Estimated by a model fitted to DFT

tetragonal trinickel phosphide (110)/hexagonal LiPd (10-10) interface by estimated r2SCAN+rVV10 -> separation work 2.91 J m-2
hexagonal Hf5Si3 (10-10)/perovskite yttrium scandate (100) interface by estimated r2SCAN+rVV10 (remark: this method failed a lab check: work of separation) -> separation work 2.46 J m-2
tetragonal dihafnium silicide (211)/rhombohedral RbYS2 (0001) interface by estimated r2SCAN+rVV10 (remark: this method failed a lab check: work of separation) -> separation work 0.27 J m-2
Pbcn Mo2C(010) on R3m Sb2TeSe2(0001) by estimated r2SCAN+rVV10 (remark: this method failed a lab check: work of separation) -> separation work 1.68 J m-2
interface between lithium (110) and YLF (101) by estimated r2SCAN+rVV10 (remark: this method failed a lab check: a work of adhesion's change between two substrates) -> ideal work of separation (W_sep) 0.73 J m-2
hexagonal aluminum diboride (10-11)/L12 trinickel silicide (111) interface by estimated r2SCAN+rVV10 -> separation work 3.62 J m-2
cubic SiC2N4 (110)/chalcopyrite silver gallium telluride (101) interface by estimated r2SCAN+rVV10 -> separation work 0.41 J m-2
C49 zirconium disilicide (010)/monoclinic Pt5Se4 (001) interface by estimated r2SCAN+rVV10 -> separation work 2.64 J m-2
CsCl-type TbZn (110)/tetragonal dihafnium silicide (211) interface by estimated r2SCAN+rVV10 -> separation work 2.72 J m-2
cubic SrPd2 (100)/Ruddlesden-Popper Ca3Ti2O7 (100) interface by estimated r2SCAN+rVV10 (remark: this method failed a lab check: work of separation) -> separation work 1.35 J m-2
hexagonal titanium diboride (10-12)/cubic calcium oxide (100) interface by estimated r2SCAN+rVV10 (remark: this method failed a lab check: work of separation) -> separation work 1.3 J m-2
rhombohedral Ti8C5 (0001)/rhombohedral Ca2Pt3O8 (0001) interface by estimated r2SCAN+rVV10 (remark: this method failed a lab check: work of separation) -> separation work 6.33 J m-2
fcc gold (110)/tetragonal lanthanum copper oxyselenide (100) interface by estimated r2SCAN+rVV10 (remark: this method failed a lab check: work of separation) -> separation work 1.25 J m-2
tetragonal Cr5B3 (001)/cubic ScPt3 (100) interface by estimated r2SCAN+rVV10 -> separation work 5.52 J m-2
P63/mmc Nb4AlC3(0001) on P21212 Pd7Se4(110) by estimated r2SCAN+rVV10 -> separation work 3.8 J m-2
I4/mcm Hf2Si(001) on Fm-3m Al(100) by estimated r2SCAN+rVV10 -> separation work 3.73 J m-2
fcc cobalt (111)/hexagonal titanium monoselenide (10-10) interface by estimated r2SCAN+rVV10 -> separation work 2.6 J m-2
antifluorite dirhodium phosphide (111)/orthorhombic trinickel boride (010) interface by estimated r2SCAN+rVV10 -> separation work 3.77 J m-2
orthorhombic TaNi3 (001)/cubic YPt3 (100) interface by estimated r2SCAN+rVV10 -> separation work 4.24 J m-2
cubic TiW (110) [bcc (110)]/tetragonal neodymium oxytelluride (103) interface by estimated r2SCAN+rVV10 (remark: this method failed a lab check: work of separation) -> separation work 1.78 J m-2
orthorhombic SrNbO3 (010)/tetragonal iron palladium (001) interface by estimated r2SCAN+rVV10 -> separation work 3.33 J m-2
cubic NiMnSb (100)/hexagonal silicon nitride (10-10) interface by estimated r2SCAN+rVV10 (remark: this method failed a lab check: work of separation) -> separation work 2.34 J m-2
orthorhombic TaNi3 (100)/orthorhombic germanium selenide (100) interface by estimated r2SCAN+rVV10 (remark: this method failed a lab check: work of separation) -> separation work 2 J m-2
CsCl-type SmRh (100)/CaFe2O4-type strontium yttrium oxide (001) interface by estimated r2SCAN+rVV10 (remark: this method failed a lab check: work of separation) -> separation work 1.9 J m-2
hexagonal molybdenum diselenide (0001)/tetragonal CsAgO (100) interface by estimated r2SCAN+rVV10 -> separation work 0.2 J m-2
Pm-3m YPd3(100) on Pnma IrGe(001) by estimated r2SCAN+rVV10 -> separation work 3 J m-2
orthorhombic Y3Ge5 (010)/CsCl-type HoHg (100) interface by estimated r2SCAN+rVV10 -> separation work 2.36 J m-2
cubic lanthanum (100)/cubic barium stannate (100) interface by estimated r2SCAN+rVV10 (remark: this method failed a lab check: work of separation) -> separation work 3.35 J m-2
P63/mmc Co(10-10) on Cmc21 HfGeTe4(010) by estimated r2SCAN+rVV10 (remark: this method failed a lab check: work of separation) -> separation work 1.19 J m-2
interface between lanthanum (001) and ditungsten boride (101) by estimated r2SCAN+rVV10 (remark: this method has passed no lab check, and failed one on pairs that react) -> ideal work of separation (W_sep) 3.4 J m-2
cubic V3Sb (111)/antiperovskite Ti3InN (111) interface by estimated r2SCAN+rVV10 -> separation work 3.59 J m-2
ferroelectric orthorhombic zirconia (110)/eulytite-type bismuth germanate (110) interface by estimated r2SCAN+rVV10 -> separation work 1.79 J m-2